None of the values below was calculated or measured; each is a machine-learned estimate of what the named method would yield. Some random noise has been added.

The short answer is that the ML-estimated HSE binding energy for neutral pair from neutral constituents (positive = bound) for the V$_{Ga}$-O$_{As}$ complex in zinc blende GaAs (F-43m) is 2.3 eV.
Estimated energy of segregation (dopant at the optimal interface site minus dopant in the semiconductor) for the Hf interstitial at the interface of dinickel boride on silicon(001) (remark: an idealized interface) (ML-estimated r²SCAN): -2.04 eV.
We consider interstitial Pt added to the dopant-decorated vacancy InV in α-Ge, for which the ML-estimated HSE trap binding energy (last interstitial only, all species neutral, positive if trapped) is about 3.15 eV.
The ML-estimated HSE number for the overall cluster binding energy (all species neutral, positive when more stable than the fully separated parts) of a vacancy whose nearest neighbours include two Sn and one Se in diamond cubic elemental silicon is 4.5 eV.
The ML-estimated r2SCAN+rVV10 functional places the interfacial work of separation (both surfaces relaxed, impurity retained by the one that binds it more strongly) for the bismuth(0001)/lanthanum scandate (010) junction incorporating 3.8 B atoms per square nanometre (remark: this method failed a lab check: a work of adhesion's change between two substrates) at about 1.17 J m⁻².
We consider an interface holding 11.2 O atoms per square nanometre between tantalum(110) and hafnium carbide (001) (remark: this method has passed no lab check, and failed one on pairs that react), for which the ML-estimated r2SCAN+rVV10 relaxed separation work (lower of the values for leaving the impurity on the film or on the substrate) is 1.2 J m⁻².
The ML-estimated HSE data give the attachment energy (one extra neutral interstitial joining a neutral cluster, positive if bound) for a single Pt interstitial bound to the S4V complex in Ge (germanium) as 1.8 eV.
We report the ML-estimated HSE binding energy of the complex (neutral pair from neutral constituents, energy released on pairing) for Cd on Ti's site next to vanadium on Sr's site in tetragonal SrTiO3 (I4/mcm) as about 4.7 eV.
In the ML-estimated HSE description of interstitial B next to interstitial Li in zinc-blende SiGe (F-43m, an ordered alloy), the binding energy (positive if they attract) (between neutral defects) is 1.2 eV.
Property: complex binding energy (neutral defects, isolated defects minus complex); system: the In_Ge–S_Si pair in zinc-blende SiGe (an ordered alloy); ML-estimated HSE value: about 1.8 eV.
Method: ML-estimated HSE; property: E_bind (energy released on pairing) for neutral defects; structure: the Hf_{i}-Se_{O} complex in ZnO (zinc oxide); value: about -0.31 eV.
[ML-estimated HSE] The binding energy of the complex (neutral pair from neutral constituents, isolated defects minus complex) for Mg on Ga's site next to Te on As's site in CuAu-I ordered InGaAs2 (P-4m2, an ordered alloy) is 1.7 eV.
System: the first-neighbour pair formed by a single Pd adatom and the W_Mo substitutional defect in 1L molybdenum diselenide; functional: ML-estimated HSE; pair binding energy (energy of the isolated neutral defects minus that of the neutral pair): 0.9 eV.
With exchange and correlation described by ML-estimated r2SCAN+rVV10, the relaxed separation work for niobium pentoxide (111) covered first with B impurities at 1.2e15 cm⁻² and then with ruthenium(0001) (remark: this method failed a lab check: a work of adhesion's change between two substrates) is 1.33 J m⁻².
Entry for the complex formed by the niobium interstitial and tellurium-site silicon in cubic CdTe: ML-estimated HSE pairing energy (neutral pair from neutral constituents, positive if bound) = about 3.3 eV.
